Estimates for ideal, clean interfaces

crystal; theory; remark; result
Bi₃Se₄(0001) on a CrBr₃(0001) substrate; ML-r2SCAN+rVV10; this method failed a lab check: work of separation; work of separation per unit area 0.2 J/m²
Ta₂Ni(101) on a NbBO₄(110) substrate; ML-r2SCAN+rVV10; this method failed a lab check: work of separation; work of separation per unit area 2.7 J/m²
ThSe₂(100) on a Cu₂CdSnTe₄(001) substrate; ML-r2SCAN+rVV10; -; work of separation per unit area 0.3 J/m²
TbMg(100) on a Sr₂Ge(100) substrate; ML-r2SCAN+rVV10; this method failed a lab check: work of separation; work of separation per unit area 1.2 J/m²
Nb₂AlC(0001) on a Pd₇Se₄(110) substrate; ML-r2SCAN+rVV10; -; work of separation per unit area 4.2 J/m²
SrS(100) on a BaBr₂(100) substrate; ML-r2SCAN+rVV10; -; work of separation per unit area 0.3 J/m²
InSe(0001) (P-6m2) on a CaZn₂P₂(0001) substrate; ML-r2SCAN+rVV10; -; work of separation per unit area 0.4 J/m²
Re(10-10) on a PdS₂(001) substrate; ML-r2SCAN+rVV10; this method failed a lab check: work of separation; work of separation per unit area 2.4 J/m²
Ti₂AlC(0001) on a cubic ZrO₂(111) substrate; ML-r2SCAN+rVV10; this method failed a lab check: work of separation; work of separation per unit area 2.5 J/m²
CoGe(100) on a Cr₂O₃(10-11) substrate; ML-r2SCAN+rVV10; this method failed a lab check: work of separation; work of separation per unit area 1.9 J/m²
Pd(111)–Mo-terminated rhombohedral MoB2-structured MoB₂(0001) interface; ML-r2SCAN+rVV10; this method has passed no lab check, and failed one on pairs that react; interface separation energy 4.7 J/m²
La(111) on Zr-ended SrZrO3(101) (orthorhombic perovskite structure); ML-r2SCAN+rVV10; this method failed a lab check: a work of adhesion's change between two substrates; interface separation energy 1.7 J/m²
Rb₂HgO₂(001) on a Ba₂BiSbO₆(10-14) substrate; ML-r2SCAN+rVV10; -; work of separation per unit area 0.3 J/m²
Cr(110) on a ZnCr₂O₄(110) substrate; ML-r2SCAN+rVV10; this method failed a lab check: work of separation; work of separation per unit area 2.4 J/m²
Fm-3m PbSe(111) on Pnma LaAsTe(001); ML-r2SCAN+rVV10; -; work of separation per unit area 1.3 J/m²
CoAl(110) on a ThRh₃(100) substrate; ML-r2SCAN+rVV10; -; work of separation per unit area 4.5 J/m²
NbGa₃(001) on a Ba₃SiO₅(001) substrate; ML-r2SCAN+rVV10; this method failed a lab check: work of separation; work of separation per unit area 1.1 J/m²
TlAgTe(100) on an InNbO₄(010) substrate; ML-r2SCAN+rVV10; -; work of separation per unit area 0.5 J/m²
Ni(111) on a Ba₃TiS₅(001) substrate; ML-r2SCAN+rVV10; this method failed a lab check: work of separation; work of separation per unit area 1.3 J/m²
Ru(0001)–rock salt-structured LiCl(001) interface; ML-r2SCAN+rVV10; this method failed a lab check: a work of adhesion's change between two substrates; interface separation energy 0.5 J/m²
Bi₂GeTe₄(0001) on a RbLaO₂(10-14) substrate; ML-r2SCAN+rVV10; -; work of separation per unit area 0.4 J/m²
BaAg₅(10-10) on a TiB₂(10-11) substrate; ML-r2SCAN+rVV10; -; work of separation per unit area 1.8 J/m²
SnF₄(001) on a NaLuS₂(10-14) substrate; ML-r2SCAN+rVV10; -; work of separation per unit area 0.7 J/m²
Fd-3m LuRh2(110) on Pnma Rb2ZnCl4(010); ML-r2SCAN+rVV10; this method failed a lab check: work of separation; work of separation per unit area 0.8 J/m²